Learned estimates of DFT results for real and hypothetical materials (not simulated directly)

Within ML-r²SCAN, TlFeBH (P63/mmc) is found to have a formation energy from the elements of 0.17 eV atom⁻¹. Cd₂Ge₂O₁₀TiZr (P-1) was studied in ML-r²SCAN, where its static k value equals 24.5. Within ML-r²SCAN, Y5MgAg6 (Pc) is found to have a predicted band gap of 0.00 eV. the InₓGa₁₋ₓAs (x = 0.5)/In₀.₆₂₅Al₀.₃₇₅As₀.₈₇₅P₀.₁₂₅ heterojunction grown on In₀.₃₁₂₅Al₀.₆₈₇₅P(001) was studied in ML-HSE06 + spin-orbit coupling (remark: this method failed a lab check), where its ΔEv (In₀.₅Ga₀.₅As relative to In₀.₆₂₅Al₀.₃₇₅As₀.₈₇₅P₀.₁₂₅) equals 0.22 eV. the a-Al₂O₃/Lu₃Bi interface was studied in ML-r²SCAN (remark: a learned potential made the glass), where its work per unit area to separate the interface without relaxation equals 2.81 J/m^2. Within ML-HSE, MoO₃Sr (Cm) is found to have a high-frequency dielectric constant of 8.5. Within ML-r2SCAN+rVV10, Br₁₈Ce₂K₃Li₃Pu (C2) is found to have a hole effective mass of 7.3 m₀. Within ML-r²SCAN, a (120) slab of Nb₇Ni₃O₂₀ (Cm) is found to have a surface formation energy of 0.90 J/m^2. Within ML-r2SCAN with HSE06's shift, non-crystalline Si₀.₅₃Al₀.₃₃B₀.₁₄O₁.₄₁₉N₀.₂₃₁ (remark: a learned potential made the glass; this method failed a lab check) is found to have a predicted Tauc-plot optical bandgap of 6.02 eV. Within ML-r2SCAN+rVV10 with HSE06 band edges, interstitial H in CsTlGe2Te4 (Amm2) (in the growth that favours it most) (remark: further charges may be stable) is found to have a defect formation energy at mid-gap of 1.30 eV. Within an ML model of a dielectric-dependent hybrid + spin-orbit coupling, β-Al0.5In0.5GaO3/β-Al0.75In0.25GaO3 on β-Ga2O3(−201) (remark: this method failed a lab check) is found to have a ΔEv (β-Al₀.₅In₀.₅GaO₃ relative to β-Al₀.₇₅In₀.₂₅GaO₃) of 0.36 eV. Co₂Hf₃Zr₄ (C2/m) was studied in ML-r²SCAN, where its elastic shear modulus equals 41.9 GPa. CdGaNpO6 (P-31c) was studied in ML-r²SCAN, where its hole effective mass equals 2.71 m₀. Within ML-HSE, non-crystalline 31.9Al₂O₃–61.1SiO₂–6.9Sc₂O₃ (mol%) (remark: a learned potential made the glass) is found to have a predicted Eg including tail states of 5.62 eV. Cr₃Si on GaSb(110) was studied in ML-r²SCAN, where its specific interfacial energy equals 2.00 J/m^2. Within ML-r²SCAN, CsF₆HOs (P1) is found to have a hole effective mass of 32.3 m₀.